Approximate values from a learned model for real and hypothetical materials:

Al$_{17}$InAs$_{7}$P$_{11}$ (C2/c) was studied in ML-r2SCAN+rVV10, where its distance to the next conduction band equals 0.07 eV.